# Approximate values from a learned model for known or invented materials

When K3SnSi3O9F (space group C2/m) is calculated with ML-r²SCAN, the VB1–VB2 splitting is 0.006 eV.

We ran ML-r²SCAN on Sr(Ir3)2 (space group Fddd) and found that its VB1–VB2 splitting is 0.028 eV.

We ran ML-r2SCAN+rVV10 on C5H8O7P2S2 (space group Pc) and found that its VB1–VB2 splitting is 0.004 eV.

We ran ML-r2SCAN+rVV10 on Rb2AgBiBr6 (space group C2) and found that its VB1–VB2 splitting is 0.522 eV.

We ran ML-r2SCAN+rVV10 on Rb3Lu2Cl9 (space group Pbam) and found that its VB1–VB2 splitting is 0.000 eV.

When Gd3Al5Si10C4N16 (space group C2) is calculated with ML-r2SCAN+rVV10, the VB1–VB2 splitting is 0.077 eV.

When PbMg2ZrO6 (space group R3) is calculated with ML-r²SCAN, the VB1–VB2 splitting is 0.007 eV.

We ran ML-r2SCAN+rVV10 on MgHg2Cd2S5 (space group I-4m2) and found that its VB1–VB2 splitting is 0.001 eV.

We ran ML-r²SCAN on Sr3CaGeC3S12 (space group Imm2) and found that its VB1–VB2 splitting is 0.010 eV.

When Ba2CaF6 (space group Immm) is calculated with ML-r²SCAN, the VB1–VB2 splitting is 0.005 eV.

When NaTlZrCl6 (space group P-31c) is calculated with ML-r2SCAN+rVV10, the VB1–VB2 splitting is 0.373 eV.

When Rb2Cd4GeH6Br6 (space group P21/c) is calculated with ML-r²SCAN, the VB1–VB2 splitting is 0.085 eV.

We ran ML-r2SCAN+rVV10 on Ba3GdSc2Al3S12 (space group R-3m) and found that its VB1–VB2 splitting is 0.046 eV.

We ran ML-r²SCAN on NaLi2Sc3S6 (space group C2/m) and found that its VB1–VB2 splitting is 0.004 eV.

We ran ML-r²SCAN on C8H7N3 (space group P21/c) and found that its VB1–VB2 splitting is 0.000 eV.

When CdGa2Se4 (space group I-4) is calculated with ML-r2SCAN+rVV10, the VB1–VB2 splitting is 0.000 eV.

We ran ML-r²SCAN on La2AlWN5 (space group P21/c) and found that its VB1–VB2 splitting is 0.003 eV.

We ran ML-r²SCAN on Li2HfWO6 (space group R3) and found that its VB1–VB2 splitting is 0.007 eV.

We ran ML-r²SCAN on Rb2Al2Ge3O10 (space group Fdd2) and found that its VB1–VB2 splitting is 0.000 eV.

When LiCdInS3O12 (space group P-1) is calculated with ML-r²SCAN, the VB1–VB2 splitting is 0.023 eV.

When Rb2CaTiO4 (space group Pmn21) is calculated with ML-r²SCAN, the VB1–VB2 splitting is 0.002 eV.

We ran ML-r2SCAN+rVV10 on BSeH (space group R3m) and found that its VB1–VB2 splitting is 0.153 eV.

We ran ML-r²SCAN on NdBiO3 (space group P21/m) and found that its VB1–VB2 splitting is 0.234 eV.

We ran ML-r2SCAN+rVV10 on C12H10Rb2La4Se (space group P-1) and found that its VB1–VB2 splitting is 0.020 eV.

We ran ML-r2SCAN+rVV10 on InGa2Cl7 (space group Pna21) and found that its VB1–VB2 splitting is 0.000 eV.

When BaTlBi (space group F-43m) is calculated with ML-r²SCAN, the VB1–VB2 splitting is 0.613 eV.

When AgNiSbSe3 (space group P212121) is calculated with ML-r²SCAN, the VB1–VB2 splitting is 0.001 eV.

When TeH20C22IN11 (space group P21/c) is calculated with ML-r2SCAN+rVV10, the VB1–VB2 splitting is 0.010 eV.

When BaNiGe2S6 (space group C2/c) is calculated with ML-r2SCAN+rVV10, the VB1–VB2 splitting is 0.062 eV.

When LiSrYH6 (space group P3) is calculated with ML-r²SCAN, the VB1–VB2 splitting is 0.231 eV.

We ran ML-r²SCAN on Rb2In2Rh2P4O16(OLi)2 (space group P-1) and found that its VB1–VB2 splitting is 0.084 eV.

We ran ML-r2SCAN+rVV10 on AlCsS (space group Pnna) and found that its VB1–VB2 splitting is 0.413 eV.